# Learned estimates of DFT results

- Mn2Sc2O7 [Fd-3m], Sc migration by the vacancy mechanism, charge: 3, path: the easiest: ML-r²SCAN+U on a learned potential's paths migration barrier 2.1 eV